Neural-network predictions for real and hypothetical materials.

lutetium chromium bismuth oxide (LuCrBi2O7) (P-1, no. 2), (001) slab by ML-r2SCAN → specific surface energy 0.51 J m⁻²
intermetallic Mg2InGa8(101) slab (P4/mmm, no. 123) by ML-r2SCAN → E_ad of H using r²SCAN 0.19 eV
Ru(Sn) alloy at 650 K by ML-r2SCAN → free energy of solute segregation to grain boundaries -0.69 eV
amorphous SiO2/HfO2 stack with an oxide layer whose cations are 75% gallium and 25% radium by ML-r2SCAN (remark: a learned potential made the glass; this method failed a lab check; the HfO2 is largely crystalline) → V_t shift -0.373 V
Cu2ZnGeO4 (P-1), neutral O vacancy, O-rich by ML-HSE06 → defect formation energy 3.67 eV
calcium metal (Im-3m, no. 229), Fe as a dilute alloying solute by ML-r2SCAN → heat of solution with respect to the pure elemental solute 1.30 eV
yttrium rhodium antimonide (Y5RhSb3) (P63/mcm, no. 193), (21-30) slab by ML-r2SCAN → workfunction 3.57 eV
In0.25Al0.75P/Si0.5625Ge0.4375 on Si0.25Ge0.75(001) by ML-HSE06 + spin-orbit coupling (remark: this method failed a lab check) → conduction band offset (Si0.5625Ge0.4375 relative to In0.25Al0.75P) -0.10 eV
radium niobium selenide (Ra2Nb4Se7) (I4/mmm, no. 139) by ML-r2SCAN → formation energy per atom -1.34 eV/atom
amorphous C86P14 oxynitride with 12% N by ML-r²SCAN+rVV10 (remark: a learned potential made the glass) → mass density ρ_m 3.04 g/cm³
palladium monotelluride (R-3m, no. 166), neutral tellurium monovacancy, Te-rich limit by ML-r2SCAN → defect formation energy 1.69 eV
Cu2Cd2Si3P4S4 (P-4, no. 81) by ML-HSE06 → predicted energy band gap 1.48 eV
AlTa7N8 (Fm-3m) by ML-r2SCAN → bulk modulus B 342 GPa
Rb4KVWO4F8 (P21/m) by ML-r²SCAN+rVV10 → predicted energy band gap 3.31 eV
amorphous Nb0.8Y0.2O2.3 on 4H-SiC by ML-r²SCAN with hybrid band edges (remark: a learned potential made the glass; this method failed a lab check) → conduction-edge offset (Nb0.8Y0.2O2.3 relative to 4H-SiC) -0.22 eV
intermetallic Zr3WRu2 (P4/mmm, no. 123) by ML-r2SCAN → plasma frequency 5.10 eV
SrSn0.75Ge0.25O3/LaAlO3 on SrTiO3(001) by an ML model of a dielectric-dependent hybrid + spin-orbit coupling (remark: this method failed a lab check) → conduction band offset (LaAlO3 relative to SrSn0.75Ge0.25O3) 1.79 eV
Zn0.1875Cd0.8125Se/Zn0.1875Cd0.8125Se0.5625Te0.4375 interface on a (001) ZnSe substrate by ML-HSE06 + spin-orbit coupling (remark: this method failed a lab check) → valence band offset (Zn0.1875Cd0.8125Se relative to Zn0.1875Cd0.8125Se0.5625Te0.4375) -0.67 eV
sodium technetium gold oxide (Na2Tc2AuO9) (P21/c, no. 14) by ML-HSEsol → predicted energy band gap 2.16 eV
Zn0.4375Cd0.5625Se/In0.625Al0.25Ga0.125As0.8125P0.1875 interface on a (110) Al0.1875Ga0.8125Sb substrate by ML-HSE06 + spin-orbit coupling (remark: this method failed a lab check) → valence band offset (Zn0.4375Cd0.5625Se relative to In0.625Al0.25Ga0.125As0.8125P0.1875) -0.71 eV
intermetallic Ra2ZrTaPt6 (R-3m, no. 166), neutral platinum monovacancy, Pt-rich limit by ML-r2SCAN → defect formation energy 1.92 eV
Sc2Mn12Ga3Tc4Pd3 (P-1) by ML-r2SCAN → predicted energy band gap 0.00 eV
LuZnGaO4 (C2/m), (100) surface by an ML model of the study of adsorption in HSE06+D4 (starting from r²SCAN's structures) → ΔE_ads of F (HSE06-D4) 2.29 eV
Ba2Gd2Co6Si6I (Imm2) by ML-r2SCAN → bulk modulus B 61 GPa
intermetallic MgSc6In2Pt3 (C2, no. 5) by ML-r2SCAN → plasma frequency 2.12 eV
SrMgB2O5 (P21/c, no. 14), lithium-on-strontium substitution, Δμ at the growth limit of lowest defect ΔH_f by ML-r²SCAN with HSE06 band edges (remark: further charges may be stable) → midgap formation energy 0.64 eV
SrLa2Au3 (P-3m1) by ML-r²SCAN+rVV10 → formation energy per atom -0.82 eV/atom
Ti3TeS8 (R-3m, no. 166) by ML-r²SCAN+rVV10 → electron effective mass 0.79 m0
LiGdMnO3 (Cmcm) by ML-r2SCAN → modulus of rigidity (G) 43.5 GPa
bismuth tetrathiophosphate (Ibca, no. 73), zirconium-on-bismuth substitution, Δμ at the growth limit of lowest defect ΔH_f by ML-r²SCAN+rVV10 with HSE06 band edges (remark: further charges may be stable) → midgap formation energy 0.22 eV
Ti6SiGe2O18 (I4/m), Ti migration by the vacancy mechanism, charge: 2, path: the easiest by ML-r²SCAN on a learned potential's paths → barrier height for migration 2.14 eV
In0.0625Ga0.9375As/GaP on GaAs(110) by ML-HSE06 + spin-orbit coupling (remark: this method failed a lab check) → conduction band offset (GaP relative to In0.0625Ga0.9375As) 0.19 eV